Calculated results with some random noise added

Task: estimate the approximate r2SCAN result for migration of interstitial Ti in Ge in Fd-3m (diamond-cubic, charge +1, unpaired electrons: 3).
Answer: rate-limiting migration barrier (in all three dimensions) 1.29 eV

Q: What does approximate r2SCAN give for Be atom at an interstitial site in the +2 charge state in zinc-blende GaP?
A: The migration enthalpy (in all three dimensions) is 0.9 eV.

Task: estimate the approximate r2SCAN result for interstitial C, q = 0 in In0.5Ga0.5As, with In and Ga in alternate (001) planes (the real alloy is mostly random) (unpaired electrons: 2) (remark: The search reached its limit of time before it had tried every likely hop, so a lower path is likelier than usual; In r2SCAN, with 0 unpaired electrons, a form that isn't compact lies up to 0.2 eV below the one that the barrier counts from; In r2SCAN, at the highest saddle, a mostly filled level lies 0.22 eV above the host's conduction edge, so with that method's gap the defect may not hold this charge there; In HSE06 the form with 0 unpaired electrons is 0.08 eV lower, and its own barrier is 0.68 eV).
Answer: migration barrier (within the (0 0 1) plane) 0.96 eV

Q: What does approximate r2SCAN give for migration of interstitial As in Si in Fd-3m (diamond-cubic, charge +1) (remark: In r2SCAN a form with the displaced host atom further from the guest, or the host further rearranged, lies up to 0.1 eV below the lowest compact form)?
A: The migration barrier (in all three dimensions) is 0.1 eV.

Q: What does approximate r2SCAN give for C migration by the vacancy mechanism in In2O3 in Ia-3 (bixbyite, on O's site, paired with a vacancy of O, charge 0) (remark: r2SCAN's barrier changed by -0.36 eV from the smaller supercell to the larger, so it may not be converged in the cell's size)?
A: The energy barrier for diffusion (excluding formation) (at least along [1 1 1]) is 2.13 eV.

Task: estimate the approximate r2SCAN result for diffusing B interstitials in TaN in P-6m2 (WC-type).
Answer: migration enthalpy (within the (0 0 1) plane) 0.72 eV

Q: What does approximate HSE06 give for Cu interstitial with charge +1 in InP in F-43m (zinc-blende)?
A: The migration enthalpy (in all three dimensions) is 0.45 eV.

Task: estimate the approximate HSE06 result for Br migration by the interstitial mechanism in BAs in F-43m (zinc-blende, charge +1).
Answer: hopping barrier for long-range diffusion (in all three dimensions) 1.27 eV

Task: estimate the approximate HSE06 result for Ar atom at an interstitial site, q = 0 in SiO2 in P3221 (α-quartz).
Answer: diffusion barrier (along [0 0 1]) 0.35 eV

Task: estimate the approximate HSE06 result for mobile interstitial W carrying total charge +6 in InGaZnO4 (ordered crystalline) (remark: In r2SCAN a form with the displaced host atom further from the guest, or the host further rearranged, lies up to 2.0 eV below the lowest compact form).
Answer: rate-limiting migration barrier (along [0 1 0]) 1.38 eV

Q: What does approximate r2SCAN give for K_int^+1 in wurtzite AlN (remark: r2SCAN's barrier changed by +0.34 eV from the smaller supercell to the larger, so it may not be converged in the cell's size)?
A: The hopping barrier for long-range diffusion (within the (0 0 1) plane) is 0.96 eV.

Task: estimate the approximate r2SCAN result for mobile interstitial C in hcp Ru.
Answer: rate-limiting migration barrier (along [0 0 1]) 1.89 eV

Task: estimate the approximate r2SCAN result for hydrogen migration by the interstitial mechanism in SiC in P63mc (4H, charge -1).
Answer: kinetic barrier to long-range diffusion (within the (0 0 1) plane) 2.89 eV

Q: What does approximate HSE06 give for vacancy-mediated Sc_Ti (V_Ti partner) [-5] in rutile TiO2 (remark: The guest and the vacancy have formal charges of one sign, so they may repel, and be kept together only by the definition)?
A: The migration barrier (in all three dimensions) is 2.08 eV.

Q: What does approximate HSE06 give for Al(i) in charge state +1 in SiGe, ordered as zinc blende (the real alloy is random) (remark: At the highest saddle the closed shell isn't the lowest electronic state; If the spin changes on the way, to 2 unpaired electrons, the barrier in r2SCAN could be as low as 1.22 eV)?
A: The migration barrier (in all three dimensions) is 1.98 eV.

Q: What does approximate HSE06 give for diffusing Ga interstitials, q = +1 in CaF2 in Fm-3m (fluorite-type)?
A: The hopping barrier for long-range diffusion (in all three dimensions) is 1.97 eV.

Task: estimate the approximate HSE06 result for interstitially diffusing Au, q = +1 in SnO2 in P42/mnm (rutile).
Answer: migration enthalpy (along [0 0 1]) 0.52 eV

Task: estimate the approximate r2SCAN result for migration of interstitial phosphorus in WSe2 in P63/mmc (bulk 2H, charge +1) (remark: r2SCAN's barrier changed by +0.12 eV from the smaller supercell to the larger, so it may not be converged in the cell's size; At the lowest form or the saddle a carrier is only weakly bound, and spreads over much of the supercell).
Answer: long-range migration barrier (within the (0 0 1) plane) 1.41 eV

Q: What does approximate r2SCAN give for Zr migration by the vacancy mechanism in Sc2O3 in Ia-3 (bixbyite, on Sc's site, paired with a vacancy of Sc, charge -2)?
A: The diffusion barrier (in all three dimensions) is 2.95 eV.

Task: estimate the approximate r2SCAN result for interstitially diffusing K with charge +1 in HfO2 (monoclinic).
Answer: migration barrier (along [0 1 0]) 2.9 eV

Task: estimate the approximate HSE06 result for Hf in interstitial configuration with charge +2 in wurtzite BeO.
Answer: kinetic barrier to long-range diffusion (within the (0 0 1) plane) 2.41 eV

Q: What does approximate r2SCAN give for Br(i) [+1] in ZnTe in F-43m (zinc-blende) (remark: The final single points moved r2SCAN's barrier by -0.15 eV, so it depends on the k-points, or on which electronic state a run finds)?
A: The activation energy for migration (in all three dimensions) is 1.1 eV.

Q: What does approximate r2SCAN give for S substituting As and migrating via a As vacancy, q = +2 in GaAs (zinc-blende) (remark: The guest and the vacancy have formal charges of one sign, so they may repel, and be kept together only by the definition)?
A: The hopping barrier for long-range diffusion (in all three dimensions) is 2.38 eV.

Task: estimate the approximate r2SCAN result for Ti migration by the interstitial mechanism in C in Fd-3m (diamond-cubic, charge 0).
Answer: energy barrier for diffusion (excluding formation) (in all three dimensions) 1.83 eV

Q: What does approximate r2SCAN give for Zn migration by the interstitial mechanism in Y2O3 in Ia-3 (bixbyite, charge 0) (remark: In r2SCAN a form with the displaced host atom further from the guest, or the host further rearranged, lies up to 0.4 eV below the lowest compact form)?
A: The hopping barrier for long-range diffusion (in all three dimensions) is 0.54 eV.

Q: What does approximate r2SCAN give for Be atom at an interstitial site carrying total charge +2 in orthorhombic YF3?
A: The migration energy (along [0 1 0]) is 0.41 eV.

Task: estimate the approximate HSE06 result for diffusing Si interstitials with charge +4 in Ga2O3 in C2/m (β-phase) (remark: In r2SCAN a form with the displaced host atom further from the guest, or the host further rearranged, lies up to 0.2 eV below the lowest compact form).
Answer: hopping barrier for long-range diffusion (along [0 0 1]) 1.17 eV

Task: estimate the approximate HSE06 result for H in interstitial configuration in the +1 charge state in tetragonal SrTiO3.
Answer: energy barrier for diffusion (excluding formation) (in all three dimensions) 0.05 eV

Q: What does approximate r2SCAN give for vacancy-mediated Nb_Co (V_Co partner) in CoSi2 (fluorite-type)?
A: The migration energy (in all three dimensions) is 2.21 eV.

Q: What does approximate r2SCAN give for magnesium hopping via vacancies in Al2O3 in C2/m (θ-phase, on Al's site, paired with a vacancy of Al, charge -4)?
A: The migration barrier (along [0 1 0]) is 2.49 eV.

Q: What does approximate r2SCAN give for Ti migration by the interstitial mechanism in ZrSiO4 in I41/amd (zircon-type, charge +2, unpaired electrons: 2)?
A: The hopping barrier for long-range diffusion (along [0 0 1]) is 0.17 eV.

Task: estimate the approximate r2SCAN result for the Pd_Ti-V_Ti pair in rock-salt TiN.
Answer: long-range migration barrier (in all three dimensions) 3.42 eV